Predictions of a model fitted to DFT for known or invented materials (not calculations)

Formula, Symmetry, System, Method, Energy to exchange two nearby atoms [eV]
O3Po4Se9Sn16, P-1, "Po/Se site exchange, charge: 0", ML-r2SCAN+rVV10, -0.08
N10O6Re4Si5Zn3, R3m, "Si/Re site exchange, charge: 0", ML-r2SCAN meta-GGA, 3.06
Mo7Tc, P4/mmm, "Tc/Mo site exchange, charge: 0", ML-r2SCAN meta-GGA, -0.20
AlAuSrZn2, I4mm, "Au/Sr site exchange, charge: 0", ML-r2SCAN meta-GGA, 3.11